{"compound": "rhombohedral SnGeAs2", "space_group": "R3m", "system": "paired As-on-Sn and Sn-on-As antisites, charge: 0", "method": "ML-r²SCAN+rVV10", "formation energy of a close antisite pair [eV]": 0.29}
{"compound": "P42/mnm MgF2(100) on P-4m2 InGaSb2(100) [zincblende (110)], fit 2", "method": "ML-r²SCAN+rVV10", "remark": "this method failed a lab check", "interface separation energy [J m-2]": 0.31}
{"compound": "hexagonal MoS2", "space_group": "P63/mmc", "system": "iron at the molybdenum position, growth conditions most conducive to defect formation", "method": "ML-r²SCAN+rVV10 with HSE06 band edges", "remark": "further charges may be stable", "formation energy ΔE_f with the Fermi level at the center of the bandgap [eV]": 2.27}
{"compound": "trigonal Ba5Mg2SnP6O24", "space_group": "P-3", "method": "ML-DFT-r2SCAN", "hole effective mass m_p* [mₑ]": 9.2}
{"compound": "NaCu2O4", "space_group": "P2/m", "system": "at 300 K", "method": "ML-r²SCAN+U", "κ_L (isotopically pure) [W m-1 K-1]": 11.5}
{"compound": "Be4B6O12Se", "space_group": "P63mc", "method": "ML-DFT-r2SCAN", "r2SCAN-BTE orientationally averaged lattice thermal conductivity at 300 K in the isotopically pure limit [W m-1 K-1]": 26.6}
{"compound": "hexagonal AgSnF5", "space_group": "P63/mmc", "method": "ML-DFT-r2SCAN", "remark": "without LO-TO splitting", "ω_max(Γ) [cm⁻¹]": 611}
{"compound": "Zn (0001)/single-layer α-In2Se3 (tetrahedral In down) contact", "method": "ML-r²SCAN+rVV10", "unrelaxed interfacial cleavage energy [J m-2]": 0.33}
{"compound": "bilayer of Sb4Te3S3", "method": "ML-r²SCAN+rVV10", "remark": "this method failed a lab check", "separation work [J m-2]": 0.301}
{"compound": "amorphous Hf70Sc30 oxynitride with 23% N", "method": "ML-r²SCAN+rVV10", "remark": "a learned potential made the glass", "elastic modulus (E) [GPa]": 154}
{"compound": "rhombohedral BeSiN2", "space_group": "R32", "method": "ML-GW (G0W0@r²SCAN)", "predicted bandgap [eV]": 5.95}
{"compound": "PbSbO2Cl", "space_group": "Cmcm", "method": "ML-HSE06, on the structure from r²SCAN", "HSE06 electronic dielectric constant": 4.90}
{"compound": "triclinic NaFeV2O7", "space_group": "P-1", "system": "(100)-oriented surface, from the bulk band edges", "method": "ML-DFT-HSE06", "valence band maximum below the vacuum level [eV]": 8.74}
{"compound": "52SiO2·29GeO2·19SrO glass", "method": "ML-r²SCAN+rVV10", "remark": "a learned potential made the glass", "formation energy relative to the pure elements [eV per atom]": -2.68}
{"compound": "rhombohedral Mg3RhScO6", "space_group": "R3m", "system": "at 300 kelvin", "method": "ML-DFT-r2SCAN", "κ_L (isotopically pure) [W m-1 K-1]": 26.4}
{"compound": "V2MnFe9", "space_group": "P4/mmm", "method": "ML-DFT-r2SCAN", "E_form [eV per atom]": -0.03}
{"compound": "Ca2Ni4GeSb3", "space_group": "P-4m2", "method": "ML-DFT-r2SCAN", "predicted bandgap [eV]": 0.00}
{"compound": "triclinic CuAl3O5", "space_group": "P-1", "method": "ML-DFT-r2SCAN", "modulus of rigidity (G) [GPa]": 103}
{"compound": "EuCuSn2", "space_group": "Cmcm", "method": "ML-DFT-PBEsol", "intrinsic resistivity at 300 K [μΩ·cm]": 32.8}
{"compound": "AlPd on amorphous Al2O3", "method": "ML-DFT-r2SCAN", "remark": "a learned potential made the glass", "work of separation with slabs frozen at the interface geometry [J m-2]": 1.39}
{"compound": "Bi3InS6", "space_group": "R3m", "method": "ML-DFT-r2SCAN", "B_0 [GPa]": 29.4}
{"compound": "cubic Y2O3", "space_group": "Ia-3", "system": "nitrogen at the oxygen position", "method": "ML-DFT-r2SCAN", "remark": "further charges may be stable", "charge-state transition level (1-/0) referenced to the VBM [eV]": 2.36}
{"compound": "NiSc2Cl8", "space_group": "C2/m", "method": "ML-DFT-HSE06", "predicted bandgap [eV]": 4.12}
{"compound": "hexagonal Ga2S3", "space_group": "P61", "method": "ML-DFT-r2SCAN", "remark": "without LO-TO splitting", "ω_max(Γ) [cm⁻¹]": 414}